# Machine-learning estimates for real and hypothetical materials

- TbMn₄Ga₄Ge₄ (No. 147): ML-r²SCAN absorption cross section per unit volume of a small sphere in water from 700 to 1350 nm 4.28 μm²/μm³
- Co5Ni4Pt (P1): ML-r²SCAN absorption cross section per unit volume of a small sphere in water from 700 to 1350 nm 3.50 μm²/μm³
- TaCo₄Ag (No. 216): ML-r²SCAN absorption cross section per unit volume of a small sphere in water from 700 to 1350 nm 4.07 μm²/μm³
- InPdIr₂Ga₄ (No. 166): ML-r²SCAN absorption cross section per unit volume of a small sphere in water from 700 to 1350 nm 5.42 μm²/μm³
- NbTiRhGa (No. 216): ML-r²SCAN absorption cross section per unit volume of a small sphere in water from 700 to 1350 nm 2.42 μm²/μm³
- ZrTa₆B₃S₆ (No. 12): ML-r²SCAN absorption cross section per unit volume of a small sphere in water from 700 to 1350 nm 6.92 μm²/μm³
- Ti5Ru6Zn (Immm): ML-r²SCAN absorption cross section per unit volume of a small sphere in water from 700 to 1350 nm 3.44 μm²/μm³
- AgBiNi2S4 (P2/m): ML-r²SCAN absorption cross section per unit volume of a small sphere in water from 700 to 1350 nm 3.95 μm²/μm³
- SrIrGe2Si (I4mm): ML-r²SCAN absorption cross section per unit volume of a small sphere in water from 700 to 1350 nm 4.24 μm²/μm³
- LaYNiN (No. 115): ML-r²SCAN absorption cross section per unit volume of a small sphere in water from 700 to 1350 nm 8.15 μm²/μm³
- Ba₃Ru₂Sn₇ (No. 65): ML-r²SCAN absorption cross section per unit volume of a small sphere in water from 700 to 1350 nm 6.62 μm²/μm³
- Ca₃PdAg₂ (No. 65): ML-r²SCAN absorption cross section per unit volume of a small sphere in water from 700 to 1350 nm 4.73 μm²/μm³